Estimates, from a fitted model

For each compound: ML-estimated thermal conductivity λ [W/(m K)]; ML-estimated formation enthalpy [eV/atom]
Zr<sub>3</sub>Ni<sub>3</sub>S<sub>4</sub> (space group I-43d, cubic): 8.0 -1.27
CsSb<sub>2</sub>Co<sub>2</sub>: 8.3 -0.25
Nb<sub>4</sub>SnTe<sub>4</sub>: 1.27 -0.47
Ca<sub>2</sub>Zn<sub>2</sub>Si<sub>3</sub>O<sub>10</sub>: 3.47 -2.99
Cs2In: 1.34 -0.13
BaIn<sub>2</sub>GeSe<sub>6</sub> (space group R3, rhombohedral): 0.55 -0.95
TlIn<sub>0.85</sub>Ga<sub>0.15</sub>Te<sub>2</sub>: 0.397 -0.40
LaSbTe<sub>2</sub>O: 1.19 -1.57
TmNiP: 14.3 -1.26
Sm<sub>3</sub>NbO<sub>7</sub>: 0.97 -3.59
Ho2Tb2Pr2Si6O21: 2.15 -3.55
Ce<sub>2</sub>Ni<sub>2</sub>Pb: 10.3 -0.50
As<sub>2</sub>Cr: 6.4 -0.22
AlO: 22.5 -2.82
HgCS<sub>3</sub>: 1.05 -0.03
HgCo<sub>2</sub>Se<sub>3</sub>: 1.62 -0.32
Cs<sub>2</sub>Ag<sub>0.7</sub>Na<sub>0.3</sub>BiBr<sub>6</sub>: 0.280 -1.32
Ta0.2Ni0.8Se2: 4.55 -0.44
Li2ZrSeO6: 3.56 -2.22
CoSn<sub>2</sub>O<sub>5</sub> (space group Cmcm, orthorhombic): 7.1 -1.76
Cu<sub>0.68</sub>Ag<sub>0.297</sub>V<sub>0.003</sub>InTe<sub>2</sub>: 1.65 -0.31
SrGa<sub>2</sub>GeSe<sub>6</sub>: 0.70 -0.97
AlSiTe<sub>3</sub>: 1.24 -0.37
Rb<sub>2.4</sub>N<sub>0.6</sub>BiO<sub>3</sub>: 0.76 -1.31
Sm<sub>3</sub>Al<sub>4.8</sub>Fe<sub>0.2</sub>O<sub>12</sub>: 6.5 -3.60
Co<sub>3</sub>Sn<sub>1.63</sub>In<sub>0.37</sub>S<sub>2</sub>: 2.04 -0.38
NaAg<sub>3</sub>Se<sub>2</sub>: 0.356 -0.42
Ti<sub>2</sub>Ga<sub>2</sub>O<sub>7</sub> (space group C2/m, monoclinic): 4.32 -2.77
MgSi7 (space group Fd-3m): 11.2 -0.01
Zn<sub>3</sub>Ge<sub>3</sub>Te<sub>3</sub>As<sub>8</sub>: 2.07 -0.20
Mg0.48Fe1.52GeO4: 3.57 -1.96
Fe<sub>2</sub>SO<sub>6</sub>: 6.2 -1.61